Estimated by a model fitted to DFT

With surrogate HSE06 hybrid DFT, we obtain for Sb on W's site next to Zr on W's site in 2H-WS2 (space group P63/mmc) (remark: shallow levels aren't counted) a (−3/−2) defect level above the top of the valence band of 1.03 eV.

Calculations on diffusion of carbon-site sulfur via carbon vacancies in 4H-silicon carbide (space group P63mc) (q=0) with ML-r2SCAN meta-GGA yield a migration barrier of 3.89 eV.